Machine-learning estimates for real and hypothetical materials (not calculations):

Q: What does ML-r2SCAN give for SnGaSbO$_{6}$ in Pnc2?
A: The predicted VBM–CBM gap is 2.04 eV.

Task: estimate the ML-r2SCAN+U result for the (001) surface of MgVCo2O7 in P21/c.
Answer: γ$_{surf}$ 0.99 J m⁻²

Task: estimate the ML-HSE06 result for Ag-site Sr (SrAg) in Ga$_{2}$CuAgO$_{4}$ in P-6m2 (remark: further charges may be stable).
Answer: ε(+1/0) − E$_{v}$ 1.55 eV

Q: What does ML-r2SCAN+rVV10 with HSE06 band edges give for Zr(0001) on Al2SiO5(101) (andalusite structure)?
A: The n-type Schottky barrier height is 2.18 eV.

Task: estimate the ML-r2SCAN result for the (101) surface of BaMn3Ni3As11 in C2/m.
Answer: electron work function 4.39 eV

Q: What does ML-r2SCAN+rVV10 with HSE06 band edges give for the zirconium silicon sulfide/ML molybdenum diselenide contact (remark: this method failed a lab check)?
A: The n-type Schottky barrier height is 1.06 eV.

Q: What does ML-HSE06 give for H at an interstitial site (H$_{i}$) in PdBaTe in I4$_{1}$md (remark: further charges may be stable)?
A: The acceptor ionization energy (0/−1) is 0.31 eV.

Q: What does ML-r2SCAN+rVV10 on a learned potential's paths give for S migration by the interstitial mechanism in Ag2CuSnS4 in I-42m (path: the easiest)?
A: The activation energy for migration is 0.47 eV.